Surrogate-model predictions

{"compound": "tetragonal MoO2(001) on cubic FeNi3(100)", "method": "surrogate r2SCAN+rVV10", "work per unit area to separate the interface into two free surfaces [J m-2]": 3.1}
{"compound": "Fd-3m ZrMo2(110) on Cmcm BaPd(010)", "method": "surrogate r2SCAN+rVV10", "work per unit area to separate the interface into two free surfaces [J m-2]": 1.9}
{"compound": "cubic TiC(100) on cubic MgCu2(100)", "method": "surrogate r2SCAN+rVV10", "work per unit area to separate the interface into two free surfaces [J m-2]": 2.5}
{"compound": "monoclinic HfTe3(001) on cubic ZrIr3(100)", "method": "surrogate r2SCAN+rVV10", "work per unit area to separate the interface into two free surfaces [J m-2]": 2.4}
{"compound": "AlN(11−20)/NiAl(110) interface", "method": "surrogate r2SCAN+rVV10", "remark": "this method failed its lab check", "reversible work per unit area to separate the interface into two free surfaces [J m-2]": 1.7}
{"compound": "Pmmn CuTe(001) on I41/amd YSi2(101)", "method": "surrogate r2SCAN+rVV10", "work per unit area to separate the interface into two free surfaces [J m-2]": 0.9}
{"compound": "Fd-3m HfW2(111) on Fm-3m ScB12(111)", "method": "surrogate r2SCAN+rVV10", "work per unit area to separate the interface into two free surfaces [J m-2]": 8.3}
{"compound": "Cmcm CaTi2O4(010) on P6/mmm ThIr5(11-21)", "method": "surrogate r2SCAN+rVV10", "work per unit area to separate the interface into two free surfaces [J m-2]": 2.9}
{"compound": "orthorhombic NiB(010) on cubic Al(111)", "method": "surrogate r2SCAN+rVV10", "work per unit area to separate the interface into two free surfaces [J m-2]": 2.5}
{"compound": "WO3(010)/V(110) interface", "method": "surrogate r2SCAN+rVV10", "remark": "this method failed a lab check: a work of adhesion's change between two substrates", "reversible work per unit area to separate the interface into two free surfaces [J m-2]": 3}
{"compound": "cubic VN(100) on orthorhombic Cu2GeTe3(010)", "method": "surrogate r2SCAN+rVV10", "work per unit area to separate the interface into two free surfaces [J m-2]": 0.7}
{"compound": "hexagonal Zn(0001) on trigonal Ta2N(0001)", "method": "surrogate r2SCAN+rVV10", "work per unit area to separate the interface into two free surfaces [J m-2]": 3.5}
{"compound": "Ni(001) on InTaO4(−111) (wolframite structure)", "method": "surrogate r2SCAN+rVV10", "remark": "this method failed a lab check: a work of adhesion's change between two substrates", "reversible work per unit area to separate the interface into two free surfaces [J m-2]": 1.8}
{"compound": "tetragonal LaOBr(001) on triclinic Nb2Se9(010)", "method": "surrogate r2SCAN+rVV10", "work per unit area to separate the interface into two free surfaces [J m-2]": 0.2}
{"compound": "orthorhombic V6Si5(011) on orthorhombic SnS(100)", "method": "surrogate r2SCAN+rVV10", "remark": "this method failed a lab check: work of separation", "work per unit area to separate the interface into two free surfaces [J m-2]": 1.4}
{"compound": "tetragonal TiAl(001) on orthorhombic V3B4(001)", "method": "surrogate r2SCAN+rVV10", "work per unit area to separate the interface into two free surfaces [J m-2]": 4.8}